Task: estimate the ML-r2SCAN+rVV10 result for CdIn5La2 (I4/mmm, no. 139).
Answer: plasma energy 4.9 eV

Task: estimate the ML-r2SCAN+rVV10 result for amorphous Ta0.57Mg0.28Hf0.15O2.005 (remark: a learned potential made the glass).
Answer: density (d) 7.3 g cm⁻³

Task: estimate the ML-r2SCAN+rVV10 result for amorphous Sn44As39Si17 oxide (remark: a learned potential made the glass).
Answer: density (d) 4.8 g cm⁻³

Q: What does ML-HSE06 hybrid DFT give for O on P's site in Ba2MgP2 (Cmc21) (remark: further charges may be stable)?
A: The trap level E_t − E_v (+1/0) is 1.5 eV.

Q: What does ML-HSE06 hybrid DFT give for Ba2F7Mn (I4cm, no. 108)?
A: The clamped-ion dielectric permittivity ε(∞) is 2.3.

Q: What does ML-r2SCAN+rVV10 give for I4/mmm In(110) on P2/c ScTaO4(010) (remark: this method failed a lab check)?
A: The work per unit area to separate the interface into two free surfaces is 0.5 J/m2.

Q: What does ML-r2SCAN+rVV10 and PBEsol give for Ag2Gd2Se3Sr2Te3 (Pm, no. 6)?
A: The clamped-ion dielectric permittivity ε(∞) is 9.

Q: What does ML-r2SCAN+rVV10 give for Immm V3B4(001) on Pnma Cr3C2(100), fit 4 (remark: this method failed a lab check)?
A: The work per unit area to separate the interface into two free surfaces is 5.6 J/m2.